{"compound": "Ag2SnSiS4", "space_group": "Cm", "method": "ML-r²SCAN", "effective hole mass [m_0]": 0.85}
{"compound": "amorphous 54.1Al₂O₃–36.1SiO₂–9.8Ta₂O₅ (mol%)", "method": "ML-r²SCAN", "remark": "a learned potential made the glass", "form. energy [eV atom⁻¹]": -3.04}
{"compound": "Cu₃KS₂", "space_group": "C2/m", "method": "ML-r²SCAN", "static dielectric constant ε0": 13.3}
{"compound": "Cu₃O₄Pd", "space_group": "Cmmm", "method": "ML-r2SCAN+U+rVV10", "formation energy [eV atom⁻¹]": -0.74}
{"compound": "Ba2Sr2ZnCdTe2O12", "space_group": "C2", "system": "(100) surface", "method": "ML-r2SCAN+rVV10", "E_vac − E_VBM [eV]": 5.46}
{"compound": "Li2Ca8O9", "space_group": "R-3m", "method": "ML-r²SCAN", "predicted bandgap [eV]": 4.29}
{"compound": "B6As", "space_group": "R-3m", "system": "C on As's site", "method": "ML-r2SCAN with HSE06 band edges", "remark": "further charges may be stable", "trap level Et − Ev (0/-) [eV]": 0.43}
{"compound": "Li6TaNbO8", "space_group": "F-43m", "system": "O vacancy", "method": "ML-DD-RSH-CAM", "remark": "further charges may be stable", "trap level Et − Ev (+/0) [eV]": 5.68}
{"compound": "BHfNiRu₂", "space_group": "P4/mmm", "system": "Hf and Ru on each other's sites, charge: 0", "method": "ML-r²SCAN", "formation energy of a close antisite pair [eV]": 3.05}
{"compound": "CsBiGeO4", "space_group": "P21/m", "system": "(001) surface, from the bulk band edges", "method": "ML-HSE", "E_vac − E_VBM [eV]": 5.23}
{"compound": "CaCl2", "space_group": "Pnma", "system": "Gd on Ca's site", "method": "ML-r2SCAN with HSE06 band edges", "remark": "further charges may be stable; 4f levels left out", "trap level Et − Ev (+/0) [eV]": 5.97}
{"compound": "Ho2IrGe", "space_group": "P21/m", "method": "ML-r²SCAN", "Drude plasma frequency [eV]": 3.10}